# A fitted model's guesses for possibly hypothetical materials

## Ga–Ge–Se glass (13 at.% Ga, 4 at.% Ge and 83 at.% Se)
ML-r2SCAN+D3 results
remark: a learned potential made the glass
formation energy: -0.14 eV/atom

## AlTiSiSrOx glass (Al:Ti:Si:Sr = 63:20:11:6)
ML-r²SCAN results
remark: a learned potential made the glass
formation energy: -3.12 eV/atom

## La-Si-Y-Ti-O-N glass (cation ratio La:Si:Y:Ti = 40:37:17:6, N/(N+O) = 0.06)
ML-r²SCAN results
remark: a learned potential made the glass
formation energy: -3.32 eV/atom

## amorphous Sb19As25Ta19Se37
ML-r2SCAN+D3 results
remark: a learned potential made the glass
formation energy: -0.42 eV/atom

## Si–As–S glass (9 at.% Si, 12 at.% As and 79 at.% S)
ML-r2SCAN+D3 results
remark: a learned potential made the glass
formation energy: -0.15 eV/atom

## amorphous Y51Si49 oxynitride with 9% N
ML-r²SCAN results
remark: a learned potential made the glass
formation energy: -3.21 eV/atom

## SiAlLaOx glass (Si:Al:La = 62:24:14)
ML-r²SCAN results
remark: a learned potential made the glass
formation energy: -3.08 eV/atom

## Si–Sb–S glass (8 at.% Si, 13 at.% Sb and 79 at.% S)
ML-r2SCAN+D3 results
remark: a learned potential made the glass
formation energy: -0.15 eV/atom